Estimates, from a fitted model

ML-estimated fundamental gap [eV]:
P2₁2₁2₁ SrNaAs₃O₉, 4.75
Mg₁.₉Ba₀.₁Si, 0.75
CsFe₀.₆Co₀.₄Cl₄, 2.01
RbLu₀.₉₈Tb₀.₀₂S₂O₈, 7.73
Bi₁.₅Sb₀.₅Te₁.₂₁Se₁.₇₉, 0.22
GaAgHg2Te4, 0.33
FeGa2.74Al0.26, 0.39
Cr₄SeBr₉Cl, 1.52
GaSiAsSe, 1.54
Dy0.08Sm1.92Ti2O7, 3.55
rubidium triiodide, 1.69
Fm-3m Cs₂AgBi₀.₄Sb₀.₆Br₆, 2.13
Dy0.95Bi0.05Br3, 4.10
YH₆C₃O₉, 4.64
RbMg₂Ga₃O₇, 4.75
AgBiS1.2Se0.8, 0.66
BaGdCu₀.₉₉Ag₀.₀₁Se₃, 1.97
Cs4Y3Ag7Hg3S13, 2.21
NdTeO₄F, 4.05
Li₂MgGe, 0.88
Li₂GeB₄O₉, 6.13
Nd2Nb4S6O25, 3.43
K2Mg5As4, 1.59
BaTb6Te2Se14, 1.20
Ge₃Bi₂Se₆, 0.57
ZnTe₀.₉₅Se₀.₀₅, 2.21
Bi₁.₉₂Sb₀.₀₈Te₃, 0.17
RbZrAg5Se2S3, 1.48
Si₀.₁₁Ge₀.₈₉, 0.82
Al2Sc2Bi2O9, 3.17
CoGd2RhO6, 0.93
Mg₀.₁Cd₀.₉Se, 1.97